entry: Ti0.0392Nb0.9418B2 | ML-estimated indentation hardness | 17.3 GPa